Estimated by a model fitted to DFT

a film of Co2B (101) on Ta2Si (211) was studied in ML-estimated r²SCAN+rVV10, where its work of separation equals 4.65 J m-2.
Within ML-estimated r²SCAN+rVV10, Si-terminated Ti3SiC2 (0001) with a La (001) overlayer (remark: this method has passed no lab check, and failed one on pairs that react) is found to have a work of separation of 3.13 J m-2.
a film of YH2 (110) on RbSmO2 (0001) was studied in ML-estimated r²SCAN+rVV10 (remark: this method failed a lab check: work of separation), where its work of separation equals 0.24 J m-2.
a film of YNi2 (110) on Mo (110) was studied in ML-estimated r²SCAN+rVV10, where its work of separation equals 4.26 J m-2.
Within ML-estimated r²SCAN+rVV10, a film of TaB (001) on α-W (110) is found to have a work of separation of 5.54 J m-2.
F-43m SiGe(110) on Pbcn AlTaO4(010) was studied in ML-estimated r²SCAN+rVV10, where its work of separation equals 0.73 J m-2.
Fm-3m Ni(100) on Fm-3m PtIn2(110) was studied in ML-estimated r²SCAN+rVV10, where its work of separation equals 3 J m-2.
a film of SiO2 (101) (I-42d) on Cu2O (110) was studied in ML-estimated r²SCAN+rVV10, where its work of separation equals 1.71 J m-2.